Machine-learning estimates, not calculations

Task: estimate the ML-predicted hybrid DFT (HSE06) result for a fluorine–manganese defect pair (F_N–Mnᵢ) in gallium nitride (GaN).
Answer: association energy for (F_N–Mnᵢ)[3+] formed from F_N[2+] + Mnᵢ[+] (positive = bound) -0.93 eV

Task: estimate the estimated hybrid DFT (HSE06) result for Ca on Zn's site next to Mg on Zn's site in wurtzite ZnO (P63mc).
Answer: association energy for (Ca_Zn–Mg_Zn)[0] formed from Ca_Zn[0] + Mg_Zn[0] (positive = bound) -0.02 eV

Q: What does ML-predicted hybrid DFT (HSE06) give for a sulfur–sodium defect pair (S_O–Naᵢ) in monoclinic hafnia (remark: shallow levels aren't counted)?
A: The (3+/+) defect level below the bottom of the conduction band is 3.85 eV.

Q: What does ML-estimated hybrid DFT (HSE06) give for Cl on O's site next to interstitial Mn in β-Ga2O3 (C2/m)?
A: The association energy for (Cl_O–Mnᵢ)[2+] formed from Cl_O[+] + Mnᵢ[+] (positive = bound) is -0.52 eV.

Q: What does ML-estimated hybrid DFT (HSE06) give for Ag on Y's site next to interstitial Ni in cubic Y2O3 (Ia-3) (remark: shallow levels aren't counted)?
A: The (-/2-) defect level above the top of the valence band is 3.79 eV.

Q: What does estimated hybrid DFT (HSE06) give for B on Sr's site next to Sn on Ti's site in tetragonal SrTiO3 (I4/mcm)?
A: The association energy for (B_Sr–Sn_Ti)[-] formed from B_Sr[-] + Sn_Ti[0] (positive = bound) is 0.09 eV.

Task: estimate the estimated hybrid DFT (HSE06) result for a nitrogen–cobalt defect pair (N_O–Coᵢ) in theta-aluminum oxide.
Answer: association energy for EF at the CBM (positive = bound) 0.06 eV

Q: What does ML-predicted hybrid DFT (HSE06) give for a lithium–zinc defect pair (Li_Zr–Zn_Zr) in ordered Hf₀.₅Zr₀.₅O₂ (Pc, No. 7) (ordered alloy)?
A: The association energy for (Li_Zr–Zn_Zr)[+] formed from Li_Zr[0] + Zn_Zr[+] (positive = bound) is 1.32 eV.

Task: estimate the ML-predicted DFT (r2SCAN) result for Zr migration by the vacancy mechanism in TiSi2 (Fddd) (C54, on Si's site, paired with a vacancy of Si).
Answer: migration barrier 1.56 eV

Q: What does ML-hybrid DFT (HSE06) give for an indium–sodium defect pair (In_C–Naᵢ) in β-silicon carbide?
A: The association energy for EF at midgap (positive = bound) is 0.7 eV.

Q: What does estimated hybrid DFT (HSE06) give for a carbon–oxygen defect pair (C_O–Oᵢ) in baddeleyite (zirconium dioxide) (remark: shallow levels aren't counted)?
A: The (2+/0) defect level above the top of the valence band is 3.42 eV.

Q: What does ML-estimated DFT (r2SCAN) give for interstitial titanium (Tiᵢ) diffusion in zircon-type hafnium silicate (q = 0)?
A: The migration barrier is 0.79 eV.